Neural-network predictions for materials that may not exist (not first-principles results):

ML-DFT (r2SCAN) predicts that triclinic HgPoO₃ (P-1) has an elastic constant (C44) of 22 GPa.
ML-DFT (r2SCAN) gives rhombohedral NdNiSi₂ (R-3m) an elastic constant (C44) of 87 GPa.
ML-r2SCAN+rVV10 gives tetragonal InRhAgSb₂ (P4/nmm) an elastic constant (C44) of 16 GPa.
ML-DFT (r2SCAN) gives hexagonal MgGa₂C₂ (P-6) an elastic constant (C44) of 60 GPa.
ML-r2SCAN+rVV10 predicts that MgInBi (P4/nmm) has an elastic constant (C44) of 6 GPa.
ML-DFT (r2SCAN) gives tetragonal Ta₂Mg₈Ga (P4/mmm) an elastic constant (C44) of 57 GPa.
ML-DFT (r2SCAN) gives Co2P (I4/mcm) an elastic constant (C44) of 103 GPa.
ML-r2SCAN+rVV10 predicts that orthorhombic GeMg₃Te₄ (Cmmm) has an elastic constant (C44) of 32 GPa.
ML-DFT (r2SCAN) predicts that orthorhombic Sr₂BiCu₄O₈ (Cmmm) has an elastic constant (C44) of 31 GPa.
ML-DFT (r2SCAN) predicts that Sr2La4Si14Sn3Au25 (I41md) has an elastic constant (C44) of 32 GPa.
ML-DFT (r2SCAN) gives triclinic Na₁₃Hf₃Te₂O₁₂F₃ (P-1) an elastic constant (C44) of 34 GPa.
ML-DFT (r2SCAN) predicts that tetragonal CaPd₂F₆ (I4/mmm) has an elastic constant (C44) of 18 GPa.
ML-r2SCAN+U predicts that triclinic SrSc₂(P₂O₇)₂ (P-1) has an elastic constant (C44) of 45 GPa.
ML-DFT (r2SCAN) gives tetragonal BaNbSi (P4/nmm) an elastic constant (C44) of 7 GPa.
ML-DFT (r2SCAN) predicts that orthorhombic La₄In₇GeAu₈ (Fmm2) has an elastic constant (C44) of 27 GPa.
ML-DFT (r2SCAN) gives tetragonal Ba₅HfTi₂InGa₆ (I-42m) an elastic constant (C44) of 21 GPa.
ML-DFT (r2SCAN) gives monoclinic La₂N₂Pt (C2/c) an elastic constant (C44) of 49 GPa.
ML-DFT (r2SCAN) gives trigonal ZrV₃In₂N₂ (P3m1) an elastic constant (C44) of 96 GPa.
ML-DFT (r2SCAN) gives cubic Ho₆Al₂₃ (Fm-3m) an elastic constant (C44) of 61 GPa.
ML-r2SCAN+rVV10 predicts that orthorhombic ZrGe₂Te₄ (Pbam) has an elastic constant (C44) of 12 GPa.
ML-DFT (r2SCAN) predicts that CaIn4Mn6 (F-43m) has an elastic constant (C44) of 38 GPa.
ML-DFT (r2SCAN) predicts that tetragonal europium(III) vanadate (I4₁/amd) has an elastic constant (C44) of 43 GPa.
ML-DFT (r2SCAN) gives cubic Cr₄SiS₈ (F-43m) an elastic constant (C44) of 48 GPa.
ML-r2SCAN+rVV10 gives cubic ZnTaSe₄ (P23) an elastic constant (C44) of 14 GPa.